Crystal; Space group; System; Theory; Remark; Result
MoPt2Si3/c-BN(001) metal-semiconductor junction; -; -; ML-r2SCAN with HSE06 band edges; this method failed a lab check; Ec − EF at the interface 3.09 eV
single-layer TiS3/Cu3Au(111); -; -; ML-r2SCAN+rVV10; -; energy per unit area to separate the interface into unrelaxed slabs 1.04 J m-2
Rb3LuSb2O6; P-62m; -; ML-r2SCAN meta-GGA; -; mh 1.48 m₀
amorphous Hf0.9Zr0.1O0.938N0.708; -; -; ML-r2SCAN+rVV10; a learned potential made the glass; density (d) 9.62 g cm⁻³
AgGaSnS4; #44; -; ML-r2SCAN meta-GGA; -; shear modulus 23.0 GPa
bilayer VS2F2; -; -; ML-r2SCAN+rVV10; this method failed a lab check; energy per unit area required to separate the layers 0.265 J m-2
Mg3ZnTe4; #215; -; ML-r2SCAN+rVV10; without LO-TO splitting; highest Γ-point phonon frequency 273 1/cm
NaBiSe2; #92; (101) face; ML-r2SCAN meta-GGA; -; surface energy σ 0.28 J m-2